Estimated by a model fitted to DFT

α-Al2O3 in R-3c, substitutional Te on the O sublattice next to a Na_i interstitial by ML-HSE06 → binding energy with pair and constituents neutral 0.56 eV
β-Si3N4, empty Si lattice site with a vacant N site as its nearest neighbour by estimated HSE06 → binding energy of the -5 complex -0.39 eV
GaP in F-43m, Zr(i)(+4), zinc-blende by estimated r2SCAN → energy barrier for diffusion (excluding formation) 2.28 eV
ZnSe in F-43m, vacancy-assisted Mn on Zn sites (with V_Zn) with charge -1, zinc-blende by ML-estimated HSE06 → migration enthalpy 1.43 eV
α-quartz SiO2 in P3221, C_O-Li_i pair by ML-predicted HSE06 (remark: shallow levels aren't counted) → CBM-referenced depth of ε(+2/+1) 6.52 eV
polar orthorhombic HfO2, 1NN complex of interstitial N with the Al-on-Hf substitution by ML-HSE06 (remark: shallow levels aren't counted) → location of ε(0/-1) above the valence band edge 3 eV
A-type La2O3, C on La's site next to interstitial O by ML-estimated HSE06 (remark: shallow levels aren't counted) → location of ε(+3/+2) above the valence band edge 0.73 eV
Si-I, one B atom in place of a host Si atom paired with one Li atom in an interstitial position at nearest-neighbour distance by surrogate HSE06 → binding energy of the pair in charge state 0 0.34 eV
zinc-blende ZnS, Al substituting Zn and migrating via a Zn vacancy with charge -1 by ML-estimated r2SCAN → migration barrier 1.72 eV
bixbyite In2O3, first-neighbour pair formed by Mn substituting for In and the In_O substitutional defect by surrogate HSE06 → binding energy (positive if they attract) (In_O(+3) + Mn_In(0) → In_O–Mn_In(+3)) 1.34 eV
4H-SiC, single Cu atom replacing C and interstitial Ni side by side by ML-HSE06 → binding energy (Fermi level at the valence band's top) 0.71 eV
zinc-blende BAs, interstitial F atom and Mo occupying one B site side by side by ML-HSE06 → binding energy (positive if they attract) (Mo_B(+1) + F_i(-1) → Mo_B–F_i(0)) 1.12 eV
InGaZnO4 in P2/m, Ag_Ga-Li_Zn pair, an ordered alloy by ML-HSE06 (remark: shallow levels aren't counted) → transition level for -2/-3 relative to the VBM 2 eV
rutile TiO2, nearest-neighbor pair of a K interstitial and W in place of one Ti atom by ML-estimated HSE06 (remark: shallow levels aren't counted) → ε(+3/+2) − E_V 2.67 eV
wurtzite GaN, substitutional Mg on the Ga sublattice paired with a missing N atom by ML-estimated HSE06 (remark: shallow levels aren't counted) → transition level for +2/0 relative to the VBM 0.77 eV
ZnO in P63mc, vacancy-mediated Nb_Zn (V_Zn partner), q = +1, wurtzite by ML-predicted r2SCAN → migration barrier 1.73 eV